amorphous 25Al2O3–47.5SiO2–27.5MgO (mol%) | ML-hybrid DFT (HSE06) (remark: a learned potential made the glass) | estimated gap with tail states 5.38 eV
trigonal Ta2C(10-10)/cubic CuI(100) stack | ML-r2SCAN+rVV10 with HSE06 band edges (remark: this method failed a lab check) | electron barrier 1.69 eV
Ru3Ga2 (No. 62), V_Ru (q = 0) defect, Ru-rich growth conditions | ML-DFT (r2SCAN) | formation energy 0.60 eV
VZnSiPt13Rh2 (No. 123) | ML-hybrid DFT (HSE06) | estimated band gap 0.00 eV
Ba12Sb3As3Cl2F4 (I-42d) | ML-hybrid DFT (HSE06) | estimated band gap 1.52 eV
Cd4BeO5 (No. 1) | ML-hybrid DFT (HSE06) (remark: without LO-TO splitting) | highest zone-center phonon frequency 731 cm-1
ZrMo2/3C-SiC(100) interface | ML-r2SCAN with HSE06 band edges (remark: this method failed a lab check) | electron barrier 0.42 eV
a-Al0.44Si0.33La0.23O0.976N0.459 | ML-r2SCAN+rVV10 (remark: a learned potential made the glass) | density 3.98 g/cm³
HgZnCl4 (No. 166) | ML-r2SCAN+rVV10 | estimated band gap 2.98 eV
Au(111)/C-terminated Ti3AlC(001) | ML-r2SCAN+rVV10 (remark: this method failed a lab check) | work of separation 2.86 J/m²
amorphous 76.7TeO2–11.1Nb2O5–12.2WO3 (mol%) | ML-r2SCAN+rVV10 (remark: a learned potential made the glass) | density 5.50 g/cm³
Nb3GaBN (No. 164) | ML-DFT (r2SCAN) | formation energy -0.85 eV/atom
TiAl(101)/corundum-type Ga2O3(01−12) | ML-r2SCAN+rVV10 with HSE06 band edges | electron barrier 0.51 eV
FeV2O7 (No. 4) | ML-r2SCAN+U | mean electron effective mass 3.5 m_e
Mg2MnF6 (No. 77) | ML-DFT (r2SCAN) | estimated band gap 3.73 eV
Ca2SbAs5P4 (No. 2) | ML-DFT (r2SCAN) (remark: without LO-TO splitting) | highest zone-center phonon frequency 415 cm-1